# Predictions of a model fitted to DFT for materials that may not exist

* Mg3Ni (P63cm): ML-PBEsol+SOC intrinsic resistivity at 300 K 18.3 μΩ·cm
* CuAl2 (110) deposited on SrZn2P2 (0001): ML-r2SCAN+rVV10 (remark: this method failed a lab check) separation work 1.25 J m-2
* AgAu2O12V3 (#15): ML-r2SCAN+U ΔHf -1.37 eV atom⁻¹
* V(Si4O4)F·2H2O (#14): ML-r2SCAN+U+rVV10 K0 27.9 GPa
* Ga7S10 (#155), Ga on the S site: ML-r2SCAN with HSE06 band edges (remark: further charges may be stable) acceptor level (0/-) above Ev 1.99 eV
* GeMg4Se8 (#166): ML-DFT (r2SCAN) intraband plasma frequency 2.40 eV
* NiSrZn (#62), single Zn ↔ Ni site swap, charge: 0: ML-DFT (r2SCAN) close anti-site pair energy 0.38 eV
* Li2CdTeBr4 (I-42m), (301) surface: ML-DFT (r2SCAN) surface formation energy 0.14 J m-2